Machine-learning estimates, not calculations

We ran surrogate r²SCAN+rVV10 on cubic ThRh3(100) with a cubic NiMnSb(110) overlayer and found that its work of separation is 4.01 J/m².
When orthorhombic K2PtS2(001) with a hexagonal Dy(0001) overlayer is calculated with surrogate r²SCAN+rVV10 (remark: this method failed a lab check: work of separation), the work of separation is 0.9 J/m².
We ran surrogate r²SCAN+rVV10 on tetragonal LiOH(001) with a monoclinic NbTe2(10-1) overlayer (remark: this method failed a lab check: work of separation) and found that its work of separation is 0.19 J/m².
When I4/mcm Ta2Ni(101) on I4/mcm W5Si3(100) is calculated with surrogate r²SCAN+rVV10, the work of separation is 4.44 J/m².
We ran surrogate r²SCAN+rVV10 on hexagonal PtSb(10-10) with an orthorhombic Ni3B(001) overlayer and found that its work of separation is 2.53 J/m².
We ran surrogate r²SCAN+rVV10 on V(110) on YB6(111) (calcium hexaboride structure) (remark: this method has passed no lab check, and failed one on pairs that react) and found that its work of separation is 4.05 J/m².
We ran surrogate r²SCAN+rVV10 on monoclinic PrCuS2(001) with a hexagonal Hf(10-10) overlayer (remark: this method failed a lab check: work of separation) and found that its work of separation is 2.44 J/m².
When rhombohedral LaCuO2(01-12) with a monoclinic Ba2Bi2O5(100) overlayer is calculated with surrogate r²SCAN+rVV10, the work of separation is 0.79 J/m².
When I4/m Nb5Se4(110) on Pnma IrGe(101) is calculated with surrogate r²SCAN+rVV10, the work of separation is 1.65 J/m².
When the Co(0001)–CuAl2-structured Ta2B(101) interface is calculated with surrogate r²SCAN+rVV10 (remark: this method has passed no lab check, and failed one on pairs that react), the work of separation is 4.47 J/m².
When hexagonal ThIr5(0001) with an orthorhombic Ag3Sn(100) overlayer is calculated with surrogate r²SCAN+rVV10, the work of separation is 3.55 J/m².
We ran surrogate r²SCAN+rVV10 on hexagonal WB2(0001) with a cubic Ag(111) overlayer and found that its work of separation is 3.46 J/m².
We ran surrogate r²SCAN+rVV10 on Pm-3n Mo3Ga(110) on Cmc21 Sr2Nb2O7(010) (remark: this method failed a lab check: work of separation) and found that its work of separation is 1.82 J/m².
We ran surrogate r²SCAN+rVV10 on cubic LaRu2(111) with a tetragonal Pt3Ge(211) overlayer and found that its work of separation is 3.56 J/m².
When cubic LaZn(111) with a tetragonal CoSn2(100) overlayer is calculated with surrogate r²SCAN+rVV10, the work of separation is 2.42 J/m².
We ran surrogate r²SCAN+rVV10 on the Al(001)–K-terminated cubic perovskite-structured KMgF3(001) interface (remark: this method failed a lab check: a work of adhesion's change between two substrates) and found that its work of separation is 0.25 J/m².